# Predictions of a model fitted to DFT for possibly hypothetical materials

## orthorhombic N₃YZr₂ (010) surface (Immm, No. 71)
ML-r²SCAN results
work function: 1.75 eV

## tetragonal Co₁₃SnY₆ (001) surface (I4/mcm, No. 140)
ML-r²SCAN results
work function: 3.99 eV

## orthorhombic Al₂Cu₃P₂ (101) surface (Immm, No. 71)
ML-r²SCAN results
work function: 4.62 eV

## Cu4Al5 (I-4), (112) surface
ML-r²SCAN results
work function: 4.38 eV

## tetragonal AgPbS₂ (102) surface (P4/nmm, No. 129)
ML-r²SCAN results
work function: 5.05 eV

## cubic Mn₃NbRh₁₂ (111) surface (Im3̄m, No. 229)
ML-r²SCAN results
work function: 4.73 eV

## hexagonal Cd₃Hf (101̄1) surface (P6₃/mmc, No. 194)
ML-r²SCAN+rVV10 results
work function: 4.21 eV

## monoclinic CCo₅Ta (102̄) surface (Pm, No. 6)
ML-r²SCAN results
work function: 4.59 eV